Estimates, from a fitted model

# ML-estimated incompressibility [GPa]; ML-estimated ΔH_f [eV/atom]
Ni0.9Pd0.1: 185, -0.03
ScH3: 89, -0.52
Ga2W2C: 167, -0.10
VFeCuO4: 124, -1.8
Zr0.7Nb0.3C0.82: 206, -1.0
MnSiGeO4: 84, -2.3
YH3CN3: 60, -0.61
As12FeMn2: 89, -0.16
FeSnBi2S5: 43.6, -0.43
Ti2Rh2SiAs: 188, -1.0
Ba0.9988Sr0.0012SiO3: 64, -3.4
CaFeAs: 65, -0.73
Ca2Mn2Te2P2S13: 27.4, -0.77
TiBi2: 77, -0.27
La5Ge5S17: 47.2, -1.4
Ge4SbO2: 41.8, -0.69